Task: estimate the ML-r2SCAN+rVV10 and r2SCAN result for tetragonal TaNa2CsP8 (P4/nnc).
Answer: electron polaron mass 1.96 m_e

Q: What does ML-r2SCAN+rVV10 and r2SCAN give for hexagonal MoW3Se8 (P-6m2)?
A: The electron polaron mass is 0.62 m_e.

Task: estimate the ML-r²SCAN result for tetragonal Au2BaSe4 (I4_1/a).
Answer: electron polaron mass 1.14 m_e

Q: What does ML-r2SCAN+rVV10 and r2SCAN give for orthorhombic Ag2GeTeS2 (Imm2)?
A: The electron polaron mass is 0.108 m_e.